A fitted model's guesses for known or invented materials (not calculations):

Task: estimate the ML-r2SCAN+rVV10 with HSE06 band edges result for monolayer α-In2Se3 (tetrahedral In down) on TiN(100) (remark: this method failed a lab check).
Answer: ΦBn -0.1 eV